A fitted model's guesses for real and hypothetical materials (not first-principles results)

According to ML-r2SCAN+rVV10 with HSE06 band edges, trigonal ZrSe2(0001) with a hexagonal Pd2Ge(10-10) overlayer (remark: this method failed a lab check) has an electron barrier height of 0.17 eV.

At the ML-r2SCAN+U and HSE06 level, Cd15Ti4O24 (P-3m1) shows a high-frequency dielectric constant ε_∞ of 4.65.